In<sub>2</sub>WO<sub>6</sub> (indium tungsten oxide) (space group P321, #150) by ML-DD-r2SCANH with spin-orbit coupling -> offset of the lowest direct gap above the band gap computed with DD-r²SCANH 0.035 eV
MgSe (space group P63/mmc) by ML-DD-r2SCANH with spin-orbit coupling -> offset of the lowest direct gap above the band gap computed with DD-r²SCANH 0.475 eV
Al<sub>5</sub>Sb<sub>3</sub>Te<sub>3</sub> (space group Pmm2, #25) by ML-DD-r2SCANH with spin-orbit coupling -> offset of the lowest direct gap above the band gap computed with DD-r²SCANH 0.075 eV
Nd<sub>3</sub>V<sub>2</sub>Sb<sub>3</sub>O<sub>14</sub> (space group P2, #3) by ML-DD-r2SCANH (remark: 4f levels left out) -> offset of the lowest direct gap above the band gap computed with DD-r²SCANH 0.051 eV
Si<sub>40</sub>C<sub>39</sub> (space group I-4, #82) by ML-DD-r2SCANH -> offset of the lowest direct gap above the band gap computed with DD-r²SCANH 0.687 eV
ZnGeMoO<sub>6</sub> (space group P321, #150) by ML-DD-r2SCANH with spin-orbit coupling -> offset of the lowest direct gap above the band gap computed with DD-r²SCANH 0.039 eV
NaPaUO<sub>6</sub> (sodium protactinium uranium oxide) (space group C2/m, #12) by ML-DD-r2SCANH with spin-orbit coupling -> offset of the lowest direct gap above the band gap computed with DD-r²SCANH 0.027 eV
strontium selenate (SrSeO<sub>4</sub>) (space group Ima2, #46) by ML-DD-r2SCANH with spin-orbit coupling -> offset of the lowest direct gap above the band gap computed with DD-r²SCANH 0.064 eV
NaFeSb<sub>7</sub>H<sub>7</sub>O<sub>23</sub> (space group Pc, #7) by ML-DD-r2SCANH with spin-orbit coupling -> offset of the lowest direct gap above the band gap computed with DD-r²SCANH 0.010 eV
Rb<sub>2</sub>Bi<sub>4</sub>Te<sub>7</sub> (rubidium bismuth telluride) (space group P6/mmm, #191) by ML-DD-r2SCANH with spin-orbit coupling -> offset of the lowest direct gap above the band gap computed with DD-r²SCANH 0.029 eV
KRbGaI<sub>3</sub> (potassium rubidium gallium iodide) (space group P2<sub>1</sub>/m, #11) by ML-DD-r2SCANH with spin-orbit coupling -> offset of the lowest direct gap above the band gap computed with DD-r²SCANH 0.032 eV
K<sub>7</sub>LiCa<sub>8</sub>P<sub>8</sub>O<sub>32</sub> (space group Ccc2, #37) by ML-DD-r2SCANH -> offset of the lowest direct gap above the band gap computed with DD-r²SCANH 0.000 eV
LiSrTaSiO6 (space group F-43m) by ML-DD-r2SCANH with spin-orbit coupling -> offset of the lowest direct gap above the band gap computed with DD-r²SCANH 0.011 eV
Mg<sub>2</sub>TiGe<sub>3</sub>O<sub>10</sub> (space group F222, #22) by ML-DD-r2SCANH with spin-orbit coupling -> offset of the lowest direct gap above the band gap computed with DD-r²SCANH 0.031 eV
RaSnO<sub>3</sub> (radium tin oxide) (space group R-3m, #166) by ML-DD-r2SCANH with spin-orbit coupling -> offset of the lowest direct gap above the band gap computed with DD-r²SCANH 0.038 eV
SbCuS<sub>2</sub> (space group P2<sub>1</sub>/m, #11) by ML-DD-r2SCANH with spin-orbit coupling -> offset of the lowest direct gap above the band gap computed with DD-r²SCANH 0.104 eV
Al<sub>8</sub>ZnCd<sub>2</sub>Au<sub>4</sub>O<sub>27</sub> (space group P2/c, #13) by ML-DD-r2SCANH with spin-orbit coupling -> offset of the lowest direct gap above the band gap computed with DD-r²SCANH 0.035 eV
Ba<sub>2</sub>SiSe<sub>4</sub> (space group P2<sub>1</sub>/m, #11) by ML-DD-r2SCANH with spin-orbit coupling -> offset of the lowest direct gap above the band gap computed with DD-r²SCANH 0.045 eV
zinc sulfate (ZnSO<sub>4</sub>) (space group I4<sub>1</sub>/a, #88) by ML-DD-r2SCANH with spin-orbit coupling -> offset of the lowest direct gap above the band gap computed with DD-r²SCANH 0.149 eV
KSi<sub>2</sub>Se<sub>4</sub> (space group Cm, #8) by ML-DD-r2SCANH with spin-orbit coupling -> offset of the lowest direct gap above the band gap computed with DD-r²SCANH 0.130 eV
Cs2Ta3Br9 (space group C2/m) by ML-DD-r2SCANH with spin-orbit coupling -> offset of the lowest direct gap above the band gap computed with DD-r²SCANH 0.020 eV
columbite cadmium metaniobate by ML-DD-r2SCANH with spin-orbit coupling -> offset of the lowest direct gap above the band gap computed with DD-r²SCANH 0.038 eV
RbKAg<sub>2</sub>Se<sub>2</sub> (rubidium potassium silver selenide) (space group P-3m1, #164) by ML-DD-r2SCANH with spin-orbit coupling -> offset of the lowest direct gap above the band gap computed with DD-r²SCANH 0.000 eV
MgCd<sub>2</sub>O<sub>3</sub> (magnesium cadmium oxide) (space group P-1, #2) by ML-DD-r2SCANH with spin-orbit coupling -> offset of the lowest direct gap above the band gap computed with DD-r²SCANH 0.139 eV
Ba2HgSe3 (space group C2/c) by ML-DD-r2SCANH with spin-orbit coupling -> offset of the lowest direct gap above the band gap computed with DD-r²SCANH 0.004 eV
Li<sub>4</sub>Cd<sub>2</sub>Sn<sub>2</sub>I<sub>9</sub>Br<sub>3</sub> (space group R3, #146) by ML-DD-r2SCANH with spin-orbit coupling -> offset of the lowest direct gap above the band gap computed with DD-r²SCANH 0.101 eV
Ge<sub>4</sub>Sb<sub>5</sub>H<sub>15</sub>C<sub>6</sub>O<sub>20</sub>F<sub>30</sub> (space group P1, #1) by ML-DD-r2SCANH with spin-orbit coupling -> offset of the lowest direct gap above the band gap computed with DD-r²SCANH 0.003 eV
CsTl<sub>2</sub>BP<sub>2</sub> (space group C2/c, #15) by ML-DD-r2SCANH with spin-orbit coupling -> offset of the lowest direct gap above the band gap computed with DD-r²SCANH 0.177 eV
La<sub>4</sub>Hf<sub>2</sub>GeO<sub>12</sub> (space group Pnma, #62) by ML-DD-r2SCANH with spin-orbit coupling -> offset of the lowest direct gap above the band gap computed with DD-r²SCANH 0.015 eV
ordered Sn<sub>0.25</sub>Ge<sub>0.25</sub>Si<sub>0.5</sub> (space group I-42d, #122) by ML-DD-r2SCANH with spin-orbit coupling -> offset of the lowest direct gap above the band gap computed with DD-r²SCANH 0.088 eV
SrScSiBO<sub>6</sub> (space group P2<sub>1</sub>/c, #14) by ML-DD-r2SCANH with spin-orbit coupling -> offset of the lowest direct gap above the band gap computed with DD-r²SCANH 0.034 eV
calcium zirconium selenide (CaZrSe<sub>3</sub>) (space group R-3, #148) by ML-DD-r2SCANH with spin-orbit coupling -> offset of the lowest direct gap above the band gap computed with DD-r²SCANH 0.201 eV